Predictions of a model fitted to DFT for possibly hypothetical materials (not first-principles results)

With ML-r²SCAN+rVV10, we obtain for CdAlGeAs3 (space group Pc, no. 7) a bulk modulus of 68 GPa.